Task: estimate the ML-r2SCAN+rVV10 result for amorphous W0.54Zr0.46Ox (remark: a learned potential made the glass).
Answer: elastic modulus 60 GPa